Estimates, from a fitted model

For each compound: ML-estimated shear modulus [GPa]; ML-estimated thermal conductivity [W m⁻¹ K⁻¹]; ML-estimated Debye temperature [K]; ML-estimated volume per atom [Å³/atom]
SmAgGe is 53 1.99 306 21.2
AuPt is 51 124 209 15.83
BaGdSnFeS6 is 23.4 0.91 253 23.7
SrH is 17.1 33.3 272 22.5
Nb6AlSiC4 is 130 14.9 551 13.07
Cu6Si5 is 58 44.5 419 13.64
MgPtGa0.99Ta0.01 is 38.4 40.3 256 16.43
VAsO4 (space group C2/m) is 45.1 3.12 439 12.06
Li0.88Nb3N3.75O0.25 is 145 21.5 524 10.32
RbBeCl3 is 6.8 0.95 185 26.9
Pr5Ni2Sn4 (space group Pbam, orthorhombic) is 32.2 2.46 238 25.9
Rb3La2Be12As11 is 38.1 3.62 343 19.46
PMoV is 132 15.7 530 13.36
Er4Co13C4 is 77 9.3 396 12.12
V8Co is 61 25.0 433 13.41
Fe2AlC is 96 17.9 553 10.54